# Output of a DFT surrogate

Task: estimate the ML-HSE result for the point defect Mg_Cd in copper cadmium germanium sulfide (space group Pc, #7) (remark: further charges may be stable).
Answer: (0/+1) CTL above the VBM 0.01 eV

Q: What does ML-r2SCAN with HSE06 band edges give for the point defect Rh_Ga in ordered In1.5Ga0.5O3 (space group Ia-3, #206) (remark: further charges may be stable)?
A: The (0/+1) CTL above the VBM is 1.37 eV.

Q: What does ML-HSE give for the point defect Va_Se in ordered Zn0.4Cd0.6Te1.2Se1.8P (space group C2/m, #12) (remark: further charges may be stable)?
A: The (0/+1) CTL above the VBM is 0.29 eV.

Task: estimate the ML-HSE result for the point defect Mo_V in BaV2TeO8 (space group P2_1/c, #14) (remark: further charges may be stable).
Answer: (0/+1) CTL above the VBM 2.36 eV

Task: estimate the ML-r2SCAN+rVV10 with HSE06 band edges result for the point defect F_Te in Mg3Te2Se (space group Cc, #9) (remark: further charges may be stable).
Answer: (0/+1) CTL above the VBM 2.41 eV

Task: estimate the ML-PBE0 result for the point defect Se_N in aluminium nitride (space group P6_3mc, #186) (remark: further charges may be stable).
Answer: (0/+1) CTL above the VBM 5.60 eV

Task: estimate the ML-HSE result for the point defect La_Hg in AgHg2GaS4 (space group I-42m, #121) (remark: further charges may be stable).
Answer: (0/+1) CTL above the VBM 1.18 eV

Q: What does ML-r2SCAN with HSE06 band edges give for the point defect H_i in bismuth vanadium tetraoxide (space group I4_1/amd, #141) (remark: further charges may be stable)?
A: The (0/+1) CTL above the VBM is 2.76 eV.

Task: estimate the ML-r2SCAN with HSE06 band edges result for the point defect F_Se in BiRuSe (space group P2_1/c, #14) (remark: further charges may be stable).
Answer: (0/+1) CTL above the VBM 0.51 eV

Q: What does ML-r2SCAN with HSE06 band edges give for the point defect H_i in beta-tellurium(VI) oxide (remark: further charges may be stable)?
A: The (0/+1) CTL above the VBM is 2.91 eV.

Q: What does ML-r2SCAN+rVV10 with HSE06 band edges give for the point defect Mn_Mg in ordered MgTe0.75S0.25 (space group P-43m, #215) (remark: further charges may be stable)?
A: The (0/+1) CTL above the VBM is 0.15 eV.

Task: estimate the ML-r2SCAN with HSE06 band edges result for the point defect O_N in scandium carbodiimide (space group R-3c, #167) (remark: further charges may be stable).
Answer: (0/+1) CTL above the VBM 3.32 eV

Task: estimate the ML-r2SCAN+rVV10 with HSE06 band edges result for V on Ga's site in Ba2YGaO5 (space group Cmc21) (remark: further charges may be stable).
Answer: (0/+1) CTL above the VBM 3.28 eV

Task: estimate the ML-DD-RSH-CAM result for the point defect Mg_Ga in ordered In0.25Ga0.75N (space group P3m1, #156) (remark: further charges may be stable).
Answer: (0/+1) CTL above the VBM 0.01 eV

Task: estimate the ML-r2SCAN with HSE06 band edges result for Tm on Sr's site in Sr2TiO4 (space group P21/c) (remark: further charges may be stable; 4f levels left out).
Answer: (0/+1) CTL above the VBM 4.80 eV

Q: What does ML-DD-RSH-CAM give for the point defect Ge_B in BAl3N4 (space group Cm, #8) (remark: further charges may be stable)?
A: The (0/+1) CTL above the VBM is 4.91 eV.

Q: What does ML-DD-RSH-CAM give for O vacancy in Ni2GeO4 (space group Fd-3m) (remark: further charges may be stable)?
A: The (0/+1) CTL above the VBM is 2.58 eV.

Task: estimate the ML-HSE result for the point defect Sc_i in Lu3ScO6 (space group R-3, #148) (remark: further charges may be stable).
Answer: (0/+1) CTL above the VBM 5.50 eV

Task: estimate the ML-r2SCAN with HSE06 band edges result for the point defect Si_Ga in gallium orthoniobate (space group C2/m, #12) (remark: further charges may be stable).
Answer: (0/+1) CTL above the VBM 4.46 eV

Q: What does ML-HSE give for the point defect Mn_Zn in ordered Cd0.125Zn0.875Se (space group F-43m, #216) (remark: further charges may be stable)?
A: The (0/+1) CTL above the VBM is 0.01 eV.

Task: estimate the ML-DD-RSH-CAM result for the point defect Va_P in ordered MgSiAs1.5P0.5 (space group C2, #5) (remark: further charges may be stable).
Answer: (0/+1) CTL above the VBM 0.93 eV

Task: estimate the ML-DD-RSH-CAM result for the point defect Te_i in Sb3AsTe6 (space group P2_1/m, #11) (remark: further charges may be stable).
Answer: (0/+1) CTL above the VBM 0.20 eV

Task: estimate the ML-r2SCAN+rVV10 with HSE06 band edges result for the point defect La_Ag in ordered AgInTe0.5Se1.5 (space group C2, #5) (remark: further charges may be stable).
Answer: (0/+1) CTL above the VBM 0.94 eV

Task: estimate the ML-HSE result for interstitial Cs in CsMgPuS3 (space group Cmcm) (remark: further charges may be stable).
Answer: (0/+1) CTL above the VBM 2.20 eV